Values estimated by a neural network for materials that may not exist.

We ran ML-DFT-r2SCAN on BaAsO₃F (110) in #14 (from the bulk band edges) and found that its ionization energy is 7.2 eV.
We ran ML-r2SCAN+rVV10 on Ga₃AlSb₄ (100) in #215 (from the bulk band edges) and found that its ionization energy is 4.6 eV.